crystal  space group  case  functional  remark  acceptor ionization energy (0/−1) [eV]
TaRuSb  F-43m  Ge on Sb's site  ML-r2SCAN with HSE06 band edges  further charges may be stable  0.00
barium hexafluorotitanate (BaTiF6)  R-3m, #166  Al_Ti  ML-r2SCAN with HSE06 band edges  further charges may be stable  2.63
silicon carbide (SiC)  P63mc, #186  As_Si  ML-HSE06  further charges may be stable  3.03
silicon phosphide (SiP)  I4/m, #87  P_Si  ML-HSE06  further charges may be stable  1.66